Estimated by a model fitted to DFT

Within estimated r2SCAN+rVV10, a TaSi₂(0001)/Ni₂B(110) stack is found to have a work of separation W_sep of 5.04 J m⁻².

Within estimated r2SCAN+rVV10, Fm-3m Ag(100) on P42/mnm MnO2(100) (remark: this method failed a lab check: work of separation) is found to have a work of separation W_sep of 1.36 J m⁻².

Within estimated r2SCAN+rVV10, a Sr₂NI(101̄4)/TiPtGe(110) stack is found to have a work of separation W_sep of 1.64 J m⁻².

R-3c LaAlO3(11-20) on R-3c NdAlO3(10-14) was studied in estimated r2SCAN+rVV10, where its work of separation W_sep equals 3.64 J m⁻².